According to ML-HSE06, Si0.98Mg0.02OxNy glass (N/(N+O) = 0.12) (remark: a learned potential made the glass) has a predicted gap with tail states of 5.16 eV.
According to ML-r2SCAN with HSE06's shift, B0.82Hf0.11Y0.07O1.555 glass (remark: a learned potential made the glass; this method failed a lab check) has a predicted Tauc gap of 6.70 eV.
At the ML-r2SCAN with HSE06 band edges level, C on As's site in PtSi3As2 (P1) (in the growth that favours it most) (remark: further charges may be stable) shows a formation energy with Fermi level in mid gap of 2.09 eV.
At the ML model of a dielectric-dependent hybrid + spin-orbit coupling level, the junction between β-In0.5Al1.5O3 and β-Al0.5In0.25Ga1.25O3, strained to β-Ga2O3 (001) (remark: this method failed a lab check) shows a hole barrier from the first layer into the second of -0.34 eV.
At the ML-r2SCAN+rVV10 level, amorphous Si47Al35Ir18 oxynitride with 17% N (remark: a learned potential made the glass) shows a Young's modulus of 115 GPa.
At the ML-r2SCAN+rVV10 level, Sb and Te on each other's sites in PrSbTe (P4/nmm) (charge: 0) shows an energy to exchange two nearby atoms of 1.45 eV.
According to ML-r2SCAN, Ba and Zr on each other's sites in BaZr2O6 (P-31m) (charge: 0) has an energy to exchange two nearby atoms of 3.18 eV.
According to ML-r2SCAN+rVV10, Ca5SrAs4 (Immm) has a predicted band gap of 1.05 eV.
According to ML-r2SCAN with HSE06 band edges, Ge(100) contacted by BaSi (remark: this method failed a lab check) has an electron barrier of 0.47 eV.
According to ML-r2SCAN+rVV10, tin telluride (Sn5Te7) (C2/m, No. 12) has a predicted band gap of 0.00 eV.
At the ML-r2SCAN level, PdAgGd4SO11 (I2_12_12_1, No. 24) shows an electron effective mass of 4.6 electron masses.
At the ML-HSE06 + spin-orbit coupling level, the junction between Ge and Mn0.0625Ir0.9375, strained to Ge (110) (remark: this method failed a lab check) shows a hole barrier from the first layer into the second of 0.72 eV.
According to ML-r2SCAN, MoW7SnSr23O48 (21-1) (P-1, No. 2) (from the bulk band edges) has an ionization energy of 3.74 eV.
According to ML-r2SCAN+rVV10 and HSE06, cesium manganese sulfide (Cs2MnS2) (Ibam, No. 72) has a static dielectric constant of 7.5.
According to an ML model of a dielectric-dependent hybrid + spin-orbit coupling, the junction between CaZrO3 and CaTi0.75Hf0.25O3, strained to PbZrO3 (001) (remark: this method failed a lab check) has an electron barrier from the first layer into the second of -1.81 eV.
At the ML-r2SCAN level, crystalline VAlC2 on amorphous HfO2 (remark: a learned potential made the glass) shows a unrelaxed work of separation of 2.85 J/m².
According to ML-r2SCAN, amorphous Ge37As21Te23Se19 (remark: a learned potential made the glass) has a static dielectric constant of 20.0.
According to ML-r2SCAN+U, AlFe2CoBi4O12 (P-1) (at 300 K) has an isotopically pure lattice thermal conductivity of 2.15 W/(m K).
At the ML-r2SCAN level, Si45W55 glass (remark: a learned potential made the glass) shows a formation energy of 0.11 eV/atom.
According to ML-r2SCAN, the (010) surface of dysprosium cobalt selenide (Dy6CoSe5) (C2/m, No. 12) has a work function of 2.88 eV.
At the ML-r2SCAN with HSE06's shift level, La0.56Ti0.4Pb0.04O1.68 glass (remark: a learned potential made the glass; this method failed a lab check) shows a predicted Tauc gap of 4.38 eV.
According to ML-HSE06, La2KB4N6O (Cmcm, No. 63) has a predicted band gap of 0.00 eV.
At the ML-r2SCAN with HSE06's shift level, amorphous Hf66Ni34 oxide (remark: a learned potential made the glass; this method failed a lab check) shows a predicted Tauc gap of 4.74 eV.
At the ML-r2SCAN level, calcium palladium silicide (Ca4Pd7Si6) (Im-3m, No. 229) shows a plasma frequency of 3.38 eV.
At the ML-r2SCAN+rVV10 level, ZnMg3Br4Cl4 (R-3m, No. 166) shows a formation energy of -1.81 eV per atom.
At the ML model of a dielectric-dependent hybrid + spin-orbit coupling level, the junction between Ba0.5Pb0.5Hf0.25Sn0.75O3 and LaScO3, strained to BaTiO3 (001) (remark: this method failed a lab check) shows an electron barrier from the first layer into the second of 1.98 eV.
According to ML-r2SCAN, SnHgCu2Te2Se2 (100) (C2, No. 5) has a surface energy of 0.27 J/m².
According to ML-r2SCAN, the (111) surface of magnesium platinum silicide (Mg5Pt10Si16) (F-43m, No. 216) has a surface energy of 1.20 J/m².
According to ML-r2SCAN+rVV10 with HSE06 band edges, Fm-3m Ar(110) on Pnma Ca3SiO(001) has a valence offset (film less substrate) of -7.25 eV.
According to ML-r2SCAN, AgMgInSe3 (C2221) has an electronic permittivity by r2SCAN of 6.22.
At the ML-r2SCAN level, radium strontium calcium oxide (Ra3Sr3Ca2O8) (Cc, No. 9) shows a predicted band gap of 3.14 eV.
According to ML-r2SCAN+rVV10, Zn5CN2 (P3, No. 143) has a predicted band gap of 0.00 eV.